A fitted model's guesses for possibly hypothetical materials (not simulated directly):

With ML-r2SCAN+rVV10 with HSE06 band edges, we obtain for Ru(0001) on Y2Si2O7(111) (thortveitite structure) an n-type barrier height of 2.48 eV.